# ML estimates

With ML-r2SCAN with HSE06 band edges, we obtain for F on O's site in LiNbO3 (space group R-3) (in the growth that favours it most) (remark: further charges may be stable) a formation energy for EF in the middle of the band gap of -0.35 eV.

Calculations on O_{i} in Sr2SiO4 (space group Cmc21, orthorhombic) (in the growth limit that most favours this defect) with ML-r2SCAN with HSE06 band edges (remark: further charges may be stable) yield a formation energy for EF in the middle of the band gap of 1.65 eV.

Calculations on H_{i} in MgSiAs2 (space group I-42d, tetragonal) with an ML model of the study of a defect (r2SCAN, against HSE06's band edges) (remark: further charges may be stable) yield a defect formation enthalpy at mid-gap EF under the growth conditions most favourable to the defect of 1.67 eV.

With ML-r2SCAN with HSE06 band edges, we obtain for Cu_{Zn} in wurtzite-stannite Ag2ZnGeS4 (in the growth limit that most favours this defect) (remark: further charges may be stable) a formation energy for EF in the middle of the band gap of 0.03 eV.

With an ML model of the study of a defect (r2SCAN+rVV10, against HSE06's band edges), we obtain for O_{Te} in HgZn3Te4 (space group Pmn21, orthorhombic) (remark: further charges may be stable) a defect formation enthalpy at mid-gap EF under the growth conditions most favourable to the defect of 1.53 eV.

With ML-r2SCAN+rVV10 with HSE06 band edges, we obtain for Vac_{S} in MgZn3S4 (space group R3c, rhombohedral) (in the growth limit that most favours this defect) (remark: further charges may be stable) a formation energy for EF in the middle of the band gap of 2.10 eV.

With an ML model of the study of a defect (r2SCAN+rVV10, against HSE06's band edges), we obtain for Ta on In's site in InSb (space group P63mc) (remark: further charges may be stable) a defect formation enthalpy at mid-gap EF under the growth conditions most favourable to the defect of 2.54 eV.

With ML-r2SCAN with HSE06 band edges, we obtain for Mg on Be's site in BeSiAs2 (space group I-42d) (in the growth that favours it most) (remark: further charges may be stable) a formation energy for EF in the middle of the band gap of 0.71 eV.

With an ML model of the study of a defect (r2SCAN+rVV10, against HSE06's band edges), we obtain for H_{i} in Pb2SeI2 (space group R-3m, rhombohedral) (remark: further charges may be stable) a defect formation enthalpy at mid-gap EF under the growth conditions most favourable to the defect of 1.77 eV.

Calculations on F_{Te} in LiZnInTe3 (space group Cm, monoclinic) (in the growth limit that most favours this defect) with ML-r2SCAN+rVV10 with HSE06 band edges (remark: further charges may be stable) yield a formation energy for EF in the middle of the band gap of 1.80 eV.

Calculations on P_{S} in KNdS2 (space group R-3m, rhombohedral) (in the growth limit that most favours this defect) with ML-r2SCAN+rVV10 with HSE06 band edges (remark: further charges may be stable) yield a formation energy for EF in the middle of the band gap of 1.41 eV.

With an ML model of the study of a defect (r2SCAN, against HSE06's band edges), we obtain for Li_{i} in ZnAlBO4 (space group Pnma, orthorhombic) (remark: further charges may be stable) a defect formation enthalpy at mid-gap EF under the growth conditions most favourable to the defect of 1.82 eV.

With ML-r2SCAN with HSE06 band edges, we obtain for Li_{Mg} in BaSr2MgSi2O8 (space group P-3m1, trigonal) (in the growth limit that most favours this defect) (remark: further charges may be stable) a formation energy for EF in the middle of the band gap of -0.79 eV.

With ML-r2SCAN with HSE06 band edges, we obtain for O_{i} in BaBiO2Cl (space group Cmcm, orthorhombic) (in the growth limit that most favours this defect) (remark: further charges may be stable) a formation energy for EF in the middle of the band gap of 1.14 eV.

With ML-r2SCAN with HSE06 band edges, we obtain for F_{O} in ScVO4 (space group Cmcm, orthorhombic) (in the growth limit that most favours this defect) (remark: further charges may be stable) a formation energy for EF in the middle of the band gap of -0.01 eV.

Calculations on C_{i} in CuBe2InTe4 (space group I-42m, tetragonal) with an ML model of the study of a defect (r2SCAN, against HSE06's band edges) (remark: further charges may be stable) yield a defect formation enthalpy at mid-gap EF under the growth conditions most favourable to the defect of 4.26 eV.

Calculations on As_{Ge} in MgGeTe2 (space group R-3m, rhombohedral) (in the growth limit that most favours this defect) with ML-r2SCAN+rVV10 with HSE06 band edges (remark: further charges may be stable) yield a formation energy for EF in the middle of the band gap of 0.52 eV.

Calculations on Al_{Mg} in K2MgP2S6 (space group P21/c, monoclinic) (in the growth limit that most favours this defect) with ML-r2SCAN with HSE06 band edges (remark: further charges may be stable) yield a formation energy for EF in the middle of the band gap of 0.99 eV.

With ML-r2SCAN+rVV10 with HSE06 band edges, we obtain for Zr_{Y} in BiYTe3 (space group R3m, rhombohedral) (in the growth limit that most favours this defect) (remark: further charges may be stable) a formation energy for EF in the middle of the band gap of 0.52 eV.

Calculations on N on O's site in CuScO2 (space group R-3m) (in the growth that favours it most) with ML-r2SCAN with HSE06 band edges (remark: further charges may be stable) yield a formation energy for EF in the middle of the band gap of 3.21 eV.

Calculations on H_{i} in ZnAl2GeN4 (space group I-42m, tetragonal) with an ML model of the study of a defect (r2SCAN, against HSE06's band edges) (remark: further charges may be stable) yield a defect formation enthalpy at mid-gap EF under the growth conditions most favourable to the defect of 1.69 eV.

Calculations on H_{i} in Ga3AlO6 (space group P-1, triclinic) with an ML model of the study of a defect (r2SCAN, against HSE06's band edges) (remark: further charges may be stable) yield a defect formation enthalpy at mid-gap EF under the growth conditions most favourable to the defect of 0.34 eV.

With ML-r2SCAN with HSE06 band edges, we obtain for Er_{Nb} in La2Er3Nb5O20 (space group I41/a, tetragonal) (in the growth limit that most favours this defect) (remark: further charges may be stable) a formation energy for EF in the middle of the band gap of 0.06 eV.

With ML-r2SCAN with HSE06 band edges, we obtain for Vac_{Ge} in Hg2GeSnP4 (space group I-4, tetragonal) (in the growth limit that most favours this defect) (remark: further charges may be stable) a formation energy for EF in the middle of the band gap of 1.33 eV.